| Crystal | Symmetry | Functional | Result |
|---|---|---|---|
| monoclinic Ba$_2$Cu$_2$RuSn$_3$ | Cm, monoclinic | ML-r2SCAN meta-GGA | interband ε2 (0.75 eV) 31 |
| triclinic AlNi$_2$GeO$_3$(PO$_4$) | P$\bar{1}$, triclinic | ML-r2SCAN+U | largest atomic moment 1.7 μB |